Surrogate-model predictions

We ran ML-hybrid DFT (HSE06) on the Ca–Be complex (Ca_Si–Be_i) in β-N4Si3 and found that its E_bind for (Ca_Si–Be_i)′′ from Ca_Si′′ + Be_i^× (energy released on pairing) is 0.68 eV.
We ran ML-estimated hybrid DFT (HSE06) on the Mg–Fe complex (Mg_Ga–Fe_i) in AsGa and found that its E_bind for (Mg_Ga–Fe_i)^× from Mg_Ga′ + Fe_i^• (energy released on pairing) is 0.5 eV.
When diffusion of Al-site Fe via Al vacancies in θ-Al2O3 (-1 charge state) is calculated with ML-DFT (r2SCAN), the migration barrier is 3.03 eV.
When migration of the Mn interstitial in rhombohedral FOY (+3 charge state) is calculated with ML-estimated DFT (r2SCAN), the migration barrier is 2.08 eV.
We ran estimated hybrid DFT (HSE06) on diffusion of Se-site As via Se vacancies in SeZn (+1 charge state) and found that its migration barrier is 1.75 eV.
We ran ML-hybrid DFT (HSE06) on the Mo–Mo complex (Mo_In–Mo_In) in bixbyite In2O3 [Ia-3] and found that its E_bind for (Mo_In–Mo_In)^••• from Mo_In^• + Mo_In^•• (energy released on pairing) is -0.38 eV.
We ran estimated hybrid DFT (HSE06) on the F–Zn complex (F_O–Zn_Sc) in bixbyite O3Sc2 (remark: shallow levels aren't counted) and found that its ε(1+/0) − E_v is 0.78 eV.
When the Ba–H complex (Ba_W–H_i) in 2H-S2W [P63/mmc] is calculated with surrogate hybrid DFT (HSE06) (remark: shallow levels aren't counted), the ε(0/1−) − E_v is 0.35 eV.